Estimated by a model fitted to DFT

compound; symmetry; system; functional; result
diamond cubic Si; Fd-3m; interstitial Cu next to interstitial Si; ML-estimated HSE06; binding energy of the complex ((Cu_{i}-Si_{i})[0] formed from Cu_{i}[0] + Si_{i}[0], > 0 is attractive) 1.43 eV
ZrHfO4; Pc, no. 7; (Ba_{Hf} + V_{Zr}) complex, chemically ordered alloy; surrogate HSE06; binding energy of the complex ((Ba_{Hf}-V_{Zr})[-1] formed from Ba_{Hf}[0] + V_{Zr}[-1], > 0 is attractive) 2.29 eV